Q: What does ML-r2SCAN+rVV10 give for CaMgBr<sub>2</sub>Cl<sub>2</sub> (space group I-4m2)?
A: The distance to the next valence band is 0.019 eV.

Task: estimate the ML-r2SCAN+rVV10 result for CsAg<sub>2</sub>TaS<sub>4</sub> (space group Ama2).
Answer: distance to the next valence band 0.015 eV

Task: estimate the ML-r²SCAN result for Si(PO<sub>4</sub>)(OH) (space group P-1).
Answer: distance to the next valence band 0.241 eV

Task: estimate the ML-r2SCAN+rVV10 result for KTl<sub>2</sub>ScCl<sub>6</sub> (space group P2<sub>1</sub>/c).
Answer: distance to the next valence band 0.000 eV

Task: estimate the ML-r²SCAN result for Ga<sub>2</sub>CrO<sub>6</sub> (space group C2/c).
Answer: distance to the next valence band 0.038 eV

Task: estimate the ML-r²SCAN result for Rb12SrPa4Pb7O24 (space group P21/c).
Answer: distance to the next valence band 0.056 eV

Q: What does ML-r2SCAN+rVV10 give for C6H4N3NaO3S (space group P21/c)?
A: The distance to the next valence band is 0.001 eV.

Task: estimate the ML-r²SCAN result for Tl<sub>6</sub>U<sub>2</sub>Mo<sub>4</sub>O<sub>21</sub> (space group P-1).
Answer: distance to the next valence band 0.088 eV

Q: What does ML-r²SCAN give for Li<sub>8</sub>As<sub>2</sub>Te (space group R-3m)?
A: The distance to the next valence band is 0.003 eV.

Task: estimate the ML-r2SCAN+rVV10 result for Cs<sub>3</sub>Li<sub>2</sub>In<sub>3</sub>Pd<sub>3</sub>Cl<sub>20</sub> (space group Pc).
Answer: distance to the next valence band 0.004 eV

Q: What does ML-r²SCAN give for La3Sn2AlO9 (space group P-3m1)?
A: The distance to the next valence band is 1.879 eV.

Q: What does ML-r2SCAN+rVV10 give for N<sub>6</sub>H<sub>6</sub> (space group Pbca)?
A: The distance to the next valence band is 0.002 eV.

Q: What does ML-r2SCAN+rVV10 give for TlIn<sub>2</sub>I<sub>3</sub> (space group P-3m1)?
A: The distance to the next valence band is 1.031 eV.

Q: What does ML-r²SCAN give for Pb2Bi2O7 (space group Fd-3m)?
A: The distance to the next valence band is 0.000 eV.

Task: estimate the ML-r²SCAN result for cubic TiP<sub>2</sub>O<sub>7</sub> (space group Pa-3).
Answer: distance to the next valence band 0.000 eV

Task: estimate the ML-r2SCAN+rVV10 result for C9H20Cl2P2O5Pt (space group P-1).
Answer: distance to the next valence band 0.040 eV

Q: What does ML-r2SCAN+rVV10 give for Rb<sub>4</sub>Ag<sub>2</sub>AsP (space group F23)?
A: The distance to the next valence band is 0.020 eV.

Q: What does ML-r2SCAN+rVV10 give for K<sub>2</sub>Gd<sub>2</sub>TiS<sub>6</sub> (space group C2/m)?
A: The distance to the next valence band is 0.008 eV.

Q: What does ML-r2SCAN+rVV10 give for Tl<sub>2</sub>InGaI<sub>4</sub> (space group P2/m)?
A: The distance to the next valence band is 0.954 eV.

Task: estimate the ML-r2SCAN+rVV10 result for SnP<sub>4</sub>S<sub>7</sub> (space group P-3m1).
Answer: distance to the next valence band 0.059 eV

Task: estimate the ML-r²SCAN result for Sn2CeCu2S5 (space group C2/m).
Answer: distance to the next valence band 0.071 eV

Q: What does ML-r2SCAN+rVV10 give for Rb<sub>2</sub>CeSb<sub>2</sub>Se<sub>6</sub> (space group C2/m)?
A: The distance to the next valence band is 0.403 eV.

Q: What does ML-r²SCAN give for CaZnOS (space group Cmcm)?
A: The distance to the next valence band is 0.343 eV.

Task: estimate the ML-r²SCAN result for Tl3BaMg2F9 (space group P-3m1).
Answer: distance to the next valence band 0.006 eV

Task: estimate the ML-r²SCAN result for Cs<sub>3</sub>Lu<sub>4</sub>Mg<sub>10</sub>Nb<sub>3</sub>Ge<sub>9</sub>O<sub>43</sub> (space group P-6c2).
Answer: distance to the next valence band 0.001 eV

Q: What does ML-r2SCAN+rVV10 give for C<sub>18</sub>H<sub>38</sub>Se<sub>4</sub>O<sub>7</sub> (space group C2)?
A: The distance to the next valence band is 0.024 eV.

Q: What does ML-r2SCAN+rVV10 give for K<sub>2</sub>Y<sub>2</sub>HfSe<sub>6</sub> (space group C2/m)?
A: The distance to the next valence band is 0.002 eV.

Q: What does ML-r²SCAN give for CsLa<sub>6</sub>Np<sub>3</sub>Ga<sub>2</sub>O<sub>21</sub> (space group Cmc2<sub>1</sub>)?
A: The distance to the next valence band is 0.003 eV.

Q: What does ML-r²SCAN give for Ca<sub>5</sub>Zn<sub>2</sub>Hg<sub>3</sub>P<sub>5</sub>H<sub>5</sub> (space group Imma)?
A: The distance to the next valence band is 0.018 eV.

Task: estimate the ML-r2SCAN+rVV10 result for K<sub>2</sub>Rb<sub>3</sub>TlO<sub>3</sub> (space group R3m).
Answer: distance to the next valence band 0.075 eV

Q: What does ML-r²SCAN give for SrNb<sub>2</sub>N<sub>4</sub> (space group Cm)?
A: The distance to the next valence band is 0.301 eV.

Task: estimate the ML-r²SCAN result for SrMg<sub>2</sub>O<sub>3</sub> (space group Immm).
Answer: distance to the next valence band 0.356 eV